Surrogate-model predictions

* diamond-cubic Ge, N_i–O_i center: ML-predicted DFT-HSE06 (remark: shallow levels aren't counted) (0/-1) thermodynamic transition level above the valence band edge 0.62 eV
* 4H-SiC, silicon-site antimony adjacent to silicon-site vanadium: ML-predicted DFT-HSE06 (remark: shallow levels aren't counted) (+1/0) thermodynamic transition level above the valence band edge 1.56 eV
* cubic BAs in F-43m, Si_As–Fe_i center: ML-estimated DFT-HSE06 (remark: shallow levels aren't counted) (+1/0) thermodynamic transition level above the valence band edge 0.67 eV
* C-type Y2O3, C_O–W_Y center: ML-DFT-HSE06 (remark: shallow levels aren't counted) (+5/+3) thermodynamic transition level above the valence band edge 2.08 eV
* diamond cubic Si, Co_i–Ni_i center: ML-DFT-HSE06 (remark: shallow levels aren't counted) (+1/0) thermodynamic transition level above the valence band edge 1.02 eV
* zinc-blende InP in F-43m, As on In's site next to Se on P's site: ML-DFT-HSE06 (remark: shallow levels aren't counted) (+2/+1) thermodynamic transition level above the valence band edge 0.02 eV
* wurtzite BeO, Sr_Be–Ni_i center: estimated DFT-HSE06 (remark: shallow levels aren't counted) (-2/-4) thermodynamic transition level above the valence band edge 9.52 eV
* monoclinic ZrO2 in P21/c, N on O's site next to interstitial Mn: surrogate DFT-HSE06 (remark: shallow levels aren't counted) (+1/0) thermodynamic transition level above the valence band edge 3.06 eV
* monoclinic HfO2 in P21/c, Be_Hf–Ta_Hf center: surrogate DFT-HSE06 (remark: shallow levels aren't counted) (-2/-3) thermodynamic transition level above the valence band edge 5.54 eV
* h-BN in P63/mmc, La_B–Sc_B center: ML-estimated DFT-HSE06 (remark: shallow levels aren't counted) (+2/+1) thermodynamic transition level above the valence band edge 0.73 eV
* α-quartz SiO2 in P3221, Ge_Si–P_Si center: surrogate DFT-HSE06 (remark: shallow levels aren't counted) (+1/-1) thermodynamic transition level above the valence band edge 5.52 eV
* zinc-blende SiGe in F-43m, Sb on Si's site next to interstitial F, an ordered alloy: ML-DFT-HSE06 (remark: shallow levels aren't counted) (+2/0) thermodynamic transition level above the valence band edge 0.01 eV
* InGaZnO4 in P2/m, Fe_In–F_i center, an ordered alloy: ML-predicted DFT-HSE06 (remark: shallow levels aren't counted) (0/-1) thermodynamic transition level above the valence band edge 1.2 eV
* tetragonal rutile SnO2, Ca_Sn–In_Sn center: surrogate DFT-HSE06 (remark: shallow levels aren't counted) (-2/-3) thermodynamic transition level above the valence band edge 1.96 eV
* wurtzite GaN in P63mc, Be_i–O_i center: estimated DFT-HSE06 (remark: shallow levels aren't counted) (+2/0) thermodynamic transition level above the valence band edge 1.61 eV
* 2H-MoS2, Si_S–Zr_Mo center: ML-predicted DFT-HSE06 (remark: shallow levels aren't counted) (0/-1) thermodynamic transition level above the valence band edge 0.33 eV
* sapphire (Al2O3), Fe_Al–H_i center: ML-predicted DFT-HSE06 (remark: shallow levels aren't counted) (+1/0) thermodynamic transition level above the valence band edge 3.22 eV
* cubic CaF2, O_F–V_F center: ML-predicted DFT-HSE06 (remark: shallow levels aren't counted) (+1/0) thermodynamic transition level above the valence band edge 3.37 eV
* zinc-blende GaAs in F-43m, Y on Ga's site next to interstitial Mn: ML-predicted DFT-HSE06 (remark: shallow levels aren't counted) (+1/0) thermodynamic transition level above the valence band edge 0.92 eV
* hexagonal La2O3 in P-3m1, Cl_i–Ni_i center: estimated DFT-HSE06 (remark: shallow levels aren't counted) (+2/+1) thermodynamic transition level above the valence band edge 2.27 eV
* zinc-blende ZnS in F-43m, Ga on Zn's site next to interstitial S: ML-estimated DFT-HSE06 (remark: shallow levels aren't counted) (0/-1) thermodynamic transition level above the valence band edge 2.66 eV
* cubic Sc2O3, F_O–Li_i center: ML-estimated DFT-HSE06 (remark: shallow levels aren't counted) (0/-2) thermodynamic transition level above the valence band edge 5.66 eV
* wurtzite AlN in P63mc, Sc_Al–Te_N center: ML-DFT-HSE06 (remark: shallow levels aren't counted) (+1/0) thermodynamic transition level above the valence band edge 4.94 eV
* tetragonal SrTiO3 in I4/mcm, Ag on Ti's site next to Ta on Ti's site: ML-predicted DFT-HSE06 (remark: shallow levels aren't counted) (+2/+1) thermodynamic transition level above the valence band edge 0.38 eV